Estimated by a model fitted to DFT

1. HfO2 in Pca2_1, complex of a B-on-Hf substitution and a N-on-O substitution: estimated HSE06 hybrid DFT binding energy of the complex for B_Hf′ + N_O^{•} ⇌ (B_Hf-N_O)^{×} (energy cost of separating the pair) 1.6 eV